Approximate values from a learned model for known or invented materials.

Ba2PtZn in R3m / ML-r2SCAN / E_form (SOC): -0.57 eV per atom